Estimated by a model fitted to DFT

ZnTe (space group F-43m), Co migration by the interstitial mechanism, zinc-blende, charge +2 by ML-DFT-r2SCAN -> migration barrier 0.45 eV
zincblende cadmium(II) telluride, interstitial Ru (Ru(i)) diffusion, charge state +1 by ML-DFT-HSE06 -> migration barrier 0.75 eV
zincblende boron nitride, interstitial Co (Co(i)) diffusion, charge state 0 by ML-DFT-HSE06 -> migration barrier 0.71 eV
monoclinic hafnium(IV) oxide, interstitial W (W(i)) diffusion, charge state +6 by ML-predicted DFT-r2SCAN -> migration barrier 2.44 eV
α-quartz germanium(IV) oxide, interstitial Mn (Mn(i)) diffusion, charge state +3 by estimated DFT-r2SCAN -> migration barrier 0.41 eV
zincblende indium monophosphide, interstitial Cr (Cr(i)) diffusion, charge state 0 by ML-estimated DFT-HSE06 -> migration barrier 0.78 eV
SiC (space group P63mc), O migration by the vacancy mechanism, 4H, on C's site, paired with a vacancy of C, charge -2 by ML-DFT-r2SCAN -> migration barrier 3.9 eV
ordered zincblende GaInAs2, interstitial F (F(i)) diffusion, charge state +1 by ML-estimated DFT-HSE06 -> migration barrier 1.36 eV